# A fitted model's guesses for materials that may not exist (not calculations)

formula	symmetry	case	method	remark	result
BaTiSi₂O₇	P4bm, #100	at 300 K	ML-r2SCAN+U	-	monoisotopic lattice thermal conductivity 2.72 W/mK
amorphous Al66Pb30Y4 oxide	-	-	ML-r2SCAN+rVV10	a learned potential made the glass	tensile modulus 74 GPa
Fm-3m LaBi(100) on Fm-3m Pd(100)	-	-	ML-r2SCAN+rVV10	this method failed a lab check	work of separation 2.81 J/m^2
amorphous Ti12Se71Te17	-	-	ML-r2SCAN+rVV10	a learned potential made the glass	ρ 4.57 g/cm3
PbI₂(0001) [P6₃mc] [4H polytype]/ThNiSn(110) [F4̄3m]	-	-	ML-r2SCAN+rVV10 with HSE06 band edges	-	VBO (PbI₂ − ThNiSn) -2.09 eV
C9H6OS	Pc	(001) surface, from the bulk band edges	ML-r2SCAN	-	E_vac − E_VBM 5.26 eV
PdS₂(001) [Pbca]/BeTe(100) [F4̄3m]	-	-	ML-r2SCAN+rVV10 with HSE06 band edges	-	VBO (PdS₂ − BeTe) -0.46 eV
intermetallic VCrGa₂	I4/mmm, #139	(6 3 1) slab	ML-r2SCAN	-	surface energy γ 1.57 J/m^2
Ce₁₂Zn₃C₂Se₄O₃	R3̄m, #166	-	ML-r2SCAN, quasi-harmonic to first order	-	α_V/3 at 300 K (r2SCAN) 11.3 ppm/°C
ordered Al₂.₅Ga₀.₅Ag₅	R3m, #160	-	ML-r2SCAN	-	shear modulus μ 28.8 GPa
1L-PtTe₂/Mo(111) interface	-	-	ML-r2SCAN+rVV10	-	ideal work of separation (unrelaxed) 2.62 J/m^2
Ba₂LaMg₂TaO₈	P4/mmm, #123	-	ML-r2SCAN	-	ΔE_f -3.25 eV per atom